Approximate values from a learned model for possibly hypothetical materials:

Q: What does ML-r2SCAN give for Hf2Ir21Mg14Si3V8 in Pm?
A: The magnetic polarization J is 0.008 T.